Machine-learning estimates, not calculations

- monoclinic zirconium dioxide in P2$_1$/c, #14, interstitial Si diffusion, 2- charge state: ML-predicted DFT (r2SCAN) migration barrier 1.98 eV